formula  method  remark  work of separation [J/m^2]
Ta(110) on LiTaO3(11−20) (lithium niobate structure)  ML-r²SCAN+rVV10  this method failed a lab check  2.55
B-terminated aluminium diboride-structured HfB2(0001) with a Pt(001) overlayer  ML-r²SCAN+rVV10  this method failed a lab check  5.02
Ir(111) on Ga2O3(11−20) (corundum structure)  ML-r²SCAN+rVV10  this method failed a lab check  1.67
Mg(0001) on C(110) (diamond structure)  ML-r²SCAN+rVV10  this method failed a lab check  3.18
scheelite-structured CaMoO4(001) with a Mo(110) overlayer  ML-r²SCAN+rVV10  this method failed a lab check  1.71
CuAl2-structured Ta2Si(101) with a Cd(0001) overlayer  ML-r²SCAN+rVV10  this method failed a lab check  2.22
C40-structured TaSi2(11−21) with a Pd(001) overlayer  ML-r²SCAN+rVV10  this method failed a lab check  4.67
N-terminated TaN(10−12) (tungsten carbide type) with a Pt(001) overlayer  ML-r²SCAN+rVV10  this method failed a lab check  2.62
In(101) on C-ended Ti3AlC(111) (antiperovskite structure)  ML-r²SCAN+rVV10  this method failed a lab check  2.14
CuAl2-structured Ni2B(101) with a CoAl(110) overlayer  ML-r²SCAN+rVV10  this method failed a lab check  4.17
anti-CdI2-structured Ta2C(01−11) with an Ir(001) overlayer  ML-r²SCAN+rVV10  this method failed a lab check  5.43
rutile-structured MgF2(110) with a CoAl(110) overlayer  ML-r²SCAN+rVV10  this method failed a lab check  0.53